The numbers that follow are not calculations or measurements: all are machine-learned estimates of what the specified method would give. Some random noise has been added.

For CoSi2 on Ge(111) with As at a site normally held by Ge at the interface (remark: an idealized interface), ML-r2SCAN gives the energy of segregation (dopant at the optimal interface site minus dopant in the semiconductor) as -0.8 eV.
For a system consisting of the ZrSi2/Ge(001) interface with one Ag atom in an interstitial position (remark: an idealized interface), the ML-r2SCAN interfacial segregation energy (energy at the preferred interface site, taking the semiconductor interior as zero) is about -2.67 eV.
For As on the Si sublattice at the interface of CaGe on Si(001) (remark: an idealized interface), the bulk-to-interface transfer energy (dopant energy at the best interface site minus that in the semiconductor) at the ML-r2SCAN level of theory is -1.63 eV.
As for Bi on a host lattice site in the interfacial region of Pt2Ge/Si(111) (remark: an idealized interface), the dopant segregation energy (best interface site relative to the semiconductor interior, negative if the interface is preferred) with ML-r2SCAN comes out at -1.3 eV.
The ML-r2SCAN functional places the interfacial dopant segregation energy for the Sn_Si substitutional defect located at the Si(111)/Y boundary (remark: an idealized interface) at -1.3 eV.
The ML-r2SCAN number for the segregation energy of an interface between Rh2Si and Si(110) containing a single Cr interstitial (remark: an idealized interface) is -1.4 eV.
Using ML-r2SCAN, we find that the segregation energy per dopant atom for a single Se atom replacing Si at the junction of Lu and Si(001) (remark: an idealized interface) is -3.35 eV.
If ML-r2SCAN is used for the Hf_i defect at the plane of contact between BeAu and Si(111) (remark: an idealized interface), the resulting solute segregation energy (energy with the dopant at its preferred interface site less that with it in the semiconductor) is -2.0 eV.
Density functional theory with ML-r2SCAN puts the dopant segregation energy for Zn at an interstitial site at the interface of Si(110) with an overlayer of Rh2Sb (remark: an idealized interface) at about -1.79 eV.
Note that the ML-r2SCAN energy of segregation (dopant at the optimal interface site minus dopant in the semiconductor) for a single In atom replacing Si at the interface of Si(001) with an overlayer of BaGe (relaxed from COD 2311050) (remark: an idealized interface) is -2.01 eV.
